Estimates, from a fitted model

# ML-estimated enthalpy of formation [eV/atom]; ML-estimated bulk modulus K [GPa]; ML-estimated Youngs modulus [gigapascals]; ML-estimated volume per atom [Å^3]; ML-estimated Debye characteristic temperature [K]
HoIO | -3.01, 41.4, 61, 23.5, 200
TlIF2 | -1.39, 22.4, 21.8, 23.3, 120
B3Pt2 | -0.07, 267, 222, 10.11, 350
PbI4 | -0.32, 10.8, 14.6, 44.2, 97
Li9Bi3P8O29 | -2.36, 62, 89, 11.86, 430
Fe2.5Cr0.5O4 | -1.79, 185, 174, 10.30, 540
Sc2Mn5Si4O16 | -2.92, 136, 154, 11.38, 580
Na2H2SO5 | -1.72, 31.8, 39.5, 11.37, 390
Li3InAlSbP2 | -0.60, 45.5, 73, 20.3, 340
Rb9LiTb4F22 | -3.59, 34.7, 40.4, 19.03, 250
Te8SbAuBr9 | -0.34, 15.3, 18.3, 34.2, 120
Ce0.01Lu0.99PO4 | -3.40, 173, 185, 11.54, 490
Cd2Ni | -0.06, 84, 83, 18.07, 230
F-43m ZnHN | -0.25, 62, 86, 11.10, 410
ScF | -2.83, 82, 121, 14.61, 470
AgS4Ta2 | -1.00, 86, 82, 19.24, 220
C2/m AsCl5 | -0.59, 7.8, 11.7, 28.8, 150
B3Pt7 | -0.19, 255, 171, 12.97, 250
PbBr4 | -0.56, 11.3, 12.8, 36.1, 100
Sr3N2 | -0.70, 61, 69, 22.8, 290
Pm-3m Ga2MnNi | -0.33, 123, 149, 13.05, 360
TiBe3 | -0.23, 121, 240, 10.21, 830
Tl(AgTe)2 | -0.16, 32.6, 27.9, 27.3, 110
Rb2MoF6 | -2.92, 23.0, 31.9, 17.27, 230